These calculated values have been blurred a little, so none is exact

{"formula": "crystalline InGaZnO4, with Ga and Zn ordered in rows", "case": "Al in place of one Ga atom paired with substitutional F on the O sublattice", "xc": "approximate HSE06", "stabilization energy of the pair in Al_Ga(0) + F_O(+1) → Al_Ga–F_O(+1) [eV]": 0.11}
{"formula": "alpha-Al2O3", "case": "complex of Cl on the O site and a H atom at an interstitial site", "xc": "approximate HSE06", "remark": "at or just beyond a band edge in HSE06", "transition level above valence band (0/-2) [eV]": 8.08}